| formula | symmetry | system | functional | remark | result |
|---|---|---|---|---|---|
| ZnS(110) covered by Sb | - | - | ML-r2SCAN | - | γ_int 0.73 J/m² |
| amorphous Si78Y22 oxynitride with 37% N | - | - | ML-HSE06 | a learned potential made the glass | estimated band gap including tail states 4.51 eV |
| CoSi2(110)/ML SnO contact | - | - | ML-r2SCAN+rVV10 with HSE06 band edges | this method failed a lab check | Schottky barrier to the conduction band 1.59 eV |
| silver indium disulfide (AgInS2) | I-42d | point defect Gd_Ag, in the growth limit that most favours this defect | ML-r2SCAN with HSE06 band edges | further charges may be stable | ΔH_f (E_F = E_VBM + E_g/2) 1.07 eV |
| Pr2ScGaO6 | P21/c | calculated at 300 K | ML-r2SCAN+rVV10 | - | isotopically pure lattice thermal conductivity 5.8 W/m·K |
| Li8Ag31AuF40 | P1 | (01-1) surface | ML-r2SCAN | - | surface formation energy 0.43 J/m² |
| Na3Sc2IrO6 | C2/m | - | ML-HSE06 | - | estimated bandgap energy 4.02 eV |
| KBaV2S6 | C2/c | (11-2) surface, from the bulk band edges | ML-r2SCAN | - | E_vac − E_VBM 5.24 eV |
| MoSi2(110)/ML phosphorene contact | - | - | ML-r2SCAN+rVV10 with HSE06 band edges | this method failed a lab check | Schottky barrier to the conduction band 0.50 eV |
| Zr2CuTa2 | Fdd2 | - | ML-r2SCAN | - | bulk elastic modulus 140 GPa |
| Al3ZnSi2CN5 | Pna21 | - | ML-r2SCAN | - | m_e* 0.40 m_e |
| amorphous Al0.38Si0.34Y0.28O1.39N0.19 | - | - | ML-r2SCAN+rVV10 | a learned potential made the glass | formation energy per atom -3.08 eV per atom |
| barium digermanide (BaGe2) | Imma | (110) surface | ML-r2SCAN | - | surface formation energy 0.46 J/m² |
| GaGeTe(0001) with an Ag(110) overlayer, lattice match 2 | - | - | ML-r2SCAN+rVV10 | this method failed a lab check | W_sep 0.66 J/m² |
| amorphous Fe60Mg31La9 oxynitride with 50% N | - | - | ML-r2SCAN+rVV10 | a learned potential made the glass | ρ 4.74 g cm⁻³ |
| Fdd2 Au2O3(010) on Fd-3m Pb(111) | - | - | ML-r2SCAN+rVV10 with HSE06 band edges | - | valence band offset of the film with respect to the substrate -1.04 eV |
| Cs2K2RbNa4Tl3Cl12 | P-1 | - | ML-r2SCAN+rVV10 | - | formation energy from the elements -1.91 eV per atom |
| Rb2TeCl6(111) with a La2O2S(0001) overlayer, lattice match 2 | - | - | ML-r2SCAN+rVV10 | this method failed a lab check | W_sep 0.31 J/m² |
| amorphous Ti51In49 oxide | - | - | ML-r2SCAN with HSE06's shift | a learned potential made the glass; this method failed a lab check | estimated Tauc-plot optical bandgap 3.88 eV |
| BaAg2Te2 | Pnma | (210) surface | an ML model of the study of adsorption in HSE06 (starting from r2SCAN's structures) | - | H adsorption energy (HSE06) 1.13 eV |
| amorphous Ga52Zn32Sn16 oxide | - | - | ML-r2SCAN | a learned potential made the glass | ε(0) 12.7 |
| TbPS | Pnma | - | ML-r2SCAN | without LO-TO splitting | highest-frequency Γ mode without LO–TO splitting 411 cm-1 |
| gold (Au) | - | isolated Al solute atom | ML-r2SCAN | - | heat of solution ΔH_sol from the pure element -0.82 eV |
| BaCuVTe2S | Cmcm | - | ML-r2SCAN | - | bulk elastic modulus 49.6 GPa |